Machine-learning estimates, not calculations

compound & symmetry & system & functional & result \\
\hline
h-BN & P63/mmc & C on N's site next to interstitial K & ML-predicted HSE06 & E$_{bind}$ (energy cost of separating the pair) for E$_{F}$ at the CBM 0.99 eV \\
diamond (carbon) & - & nearest-neighbor $\mathrm{In_{C}}$–$\mathrm{Cu_{i}}$ pair & ML-estimated HSE06 & E$_{bind}$ (energy cost of separating the pair) for $\mathrm{In_{C}}$′ + $\mathrm{Cu_{i}}^{•}$ ⇌ ($\mathrm{In_{C}}$–$\mathrm{Cu_{i}}$)$^{×}$ 1.75 eV \\
GaN (gallium(III) nitride) & - & nearest-neighbor $\mathrm{F_{N}}$–$\mathrm{N_{i}}$ pair & estimated HSE06 & E$_{bind}$ (energy cost of separating the pair) for $\mathrm{F_{N}}^{••}$ + $\mathrm{N_{i}}^{×}$ ⇌ ($\mathrm{F_{N}}$–$\mathrm{N_{i}}$)$^{••}$ 0.75 eV \\
baddeleyite-type hafnia & - & nearest-neighbor $\mathrm{Al_{Hf}}$–$\mathrm{Mn_{i}}$ pair & ML-predicted HSE06 & E$_{bind}$ (energy cost of separating the pair) for $\mathrm{Al_{Hf}}$′ + $\mathrm{Mn_{i}}^{×}$ ⇌ ($\mathrm{Al_{Hf}}$–$\mathrm{Mn_{i}}$)′ 0.75 eV \\
GaAs (gallium(III) arsenide) & - & nearest-neighbor $\mathrm{Zr_{Ga}}$–$\mathrm{Zr_{Ga}}$ pair & ML-estimated HSE06 & E$_{bind}$ (energy cost of separating the pair) for neutral pair from neutral constituents -0.08 eV \\
zincblende GeSi & - & nearest-neighbor $\mathrm{P_{Si}}$–$\mathrm{N_{i}}$ pair, an ordered alloy & ML-predicted HSE06 & E$_{bind}$ (energy cost of separating the pair) for $\mathrm{P_{Si}}^{•}$ + $\mathrm{N_{i}}^{×}$ ⇌ ($\mathrm{P_{Si}}$–$\mathrm{N_{i}}$)$^{•}$ 0.26 eV \\
tetragonal rutile stannic oxide & - & nearest-neighbor $\mathrm{Mg_{Sn}}$–$\mathrm{Zr_{Sn}}$ pair & ML-estimated HSE06 & E$_{bind}$ (energy cost of separating the pair) for $\mathrm{Mg_{Sn}}^{•}$ + $\mathrm{Zr_{Sn}}^{×}$ ⇌ ($\mathrm{Mg_{Sn}}$–$\mathrm{Zr_{Sn}}$)$^{•}$ 0.59 eV \\
zinc-blende ZnS & F-43m & Al on Zn's site next to Si on Zn's site & ML-predicted HSE06 & E$_{bind}$ (energy cost of separating the pair) for E$_{F}$ at the CBM 0.23 eV \\